Estimates, from a fitted model

Example 2.3. RuBi has an ML-estimated formation enthalpy of 0.17 eV/atom.
Example 2.3. Cr3Bi6Pb2S20 has an ML-estimated formation enthalpy of -0.55 eV/atom.
Example 2.3. NiCoC2 (space group Amm2) has an ML-estimated formation enthalpy of 0.07 eV/atom.
Example 2.3. cubic Bi25FeS39 (space group I23) has an ML-estimated formation enthalpy of -0.35 eV/atom.
Example 2.3. CeGeO4 has an ML-estimated formation enthalpy of -2.85 eV/atom.
Example 2.3. CoH8PO8 has an ML-estimated formation enthalpy of -1.51 eV/atom.
Example 2.3. Ti5S8 has an ML-estimated formation enthalpy of -1.58 eV/atom.
Example 2.3. Ta2V has an ML-estimated formation enthalpy of -0.07 eV/atom.
Example 2.3. K7In3Mo4O20 has an ML-estimated formation enthalpy of -2.15 eV/atom.